Approximate values from a learned model for materials that may not exist (not simulated directly)

F on Se's site in IrSbSe (space group P213) was studied in ML-r2SCAN with HSE06 band edges (remark: further charges may be stable), where its transition level above valence band (+1/0) equals 1.50 eV.
SnCaTlH6 (space group C2, monoclinic) was studied in ML-r2SCAN+U+rVV10, where its hole mass equals 0.80 m_e.
The (01-11) surface plane of Sc6Zn8Cu3Y2 (space group R-3m, rhombohedral) was studied in ML-PBEsol, where its surface energy equals 1.49 J/m2.
Within ML-r2SCAN+U, Co3Cr3Sb2O16 (space group P1) (at 300 K) is found to have an isotopically pure lattice thermal conductivity of 18.7 W/(m K).
Within ML-r2SCAN+rVV10, the wurtzite-type ZnO(10−10)–Na(110) interface (remark: this method failed a lab check) is found to have a work of separation of 1.04 J/m².
Within ML-r2SCAN and HSE06, Sr2BaSiO5 (space group I4/mcm, tetragonal) is found to have an electronic permittivity of 3.26.
Within ML-r2SCAN+rVV10, C9H13N5O3 (space group P-1) is found to have a hole mass of 8.9 m_e.
Within ML-r2SCAN, neutral V_O in WNbSrO6 (space group P-1, triclinic) (O-rich) is found to have a defect formation energy of 5.29 eV.
amorphous Ta2O5-Bi2O3-Al2O3-ZrO2 (molar ratio 40:32.7:9.1:18.2) was studied in ML-r2SCAN with HSE06's shift (remark: a learned potential made the glass; this method failed a lab check), where its predicted Tauc gap equals 4.14 eV.
Within ML-r2SCAN+rVV10 with HSE06 band edges, the rock salt-type CaO(110)–Ir(111) interface is found to have an electron barrier of 2.60 eV.
The (102) surface plane of Cu2AgSbS4 (space group I-42m, tetragonal) was studied in ML-r2SCAN, where its surface energy equals 0.33 J/m2.
BaGe (space group Cmcm, orthorhombic) was studied in ML-r2SCAN, where its bulk modulus equals 33.2 GPa.
The (11-20) surface of PaHS2 (space group R3m) was studied in ML-r2SCAN+rVV10, where its ionization energy equals 6.01 eV.
a CuAl(001) [C2/m] contact on AlGaAs2(100) [P-4m2] [zincblende (110)] was studied in ML-r2SCAN+rVV10 with HSE06 band edges (remark: this method failed a lab check), where its electron barrier equals 0.98 eV.
Within ML-r2SCAN+rVV10, a dilute Cu impurity in Sb (space group R-3m, rhombohedral) is found to have a heat of solution from its element of 1.14 eV.
Within ML-r2SCAN+rVV10, Pb2SeCl2 (space group P-3m1, trigonal) is found to have a hole mass of 0.73 m_e.